Surrogate-model predictions

In4Se3(010) [Pnnm] with a CuAu3(100) [Pm-3m] overlayer by surrogate r²SCAN+rVV10 (remark: this method failed a lab check: work of separation) -> interfacial work of separation 0.92 J/m²
P4/mmm FePt(100) on R-3m Th3N4(0001) by surrogate r²SCAN+rVV10 (remark: this method failed a lab check: work of separation) -> interfacial work of separation 2.52 J/m²